LuTa7O19 (space group Cc, no. 9), at a temperature of 300 K by ML-DFT-r2SCAN => phonon thermal conductivity of the isotopically pure crystal 2.12 W/m-K
F-43m InP(111)A with a Fm-3m GeTe(110) overlayer, fit 2 by ML-r2SCAN+rVV10 with HSE06 band edges => valence band offset Ev(GeTe) − Ev(InP) 1.00 eV
Pm-3m YZn(110)/C2/c Nb2O5(100) by ML-r2SCAN+rVV10 with HSE06 band edges (remark: this method failed a lab check) => n-type SBH 0.26 eV
Rb6Sr4TaSbO12 (space group F222, no. 22) by ML-DD-r2SCANH with spin-orbit coupling => estimated band gap 5.63 eV
La2BiOF (space group I-4m2) by ML-DFT-r2SCAN => electron band mass 0.70 m_0
ZrSi2N4 (space group P-3m1, no. 164) by ML-DFT-r2SCAN => r2SCAN high-frequency relative permittivity 5.60
Li2BeCl4 (space group I-42d, no. 122) by ML-DFT-HSE06 => high-frequency dielectric constant 2.54
β-Al0.25In0.25Ga1.5O3/β-Al0.5Ga1.5O3 on β-Al1.5In0.25Ga0.25O3(001) by an ML model of a dielectric-dependent hybrid + SOC (remark: this method failed a lab check) => conduction band offset Ec(β-Al0.5Ga1.5O3) − Ec(β-Al0.25In0.25Ga1.5O3) 0.43 eV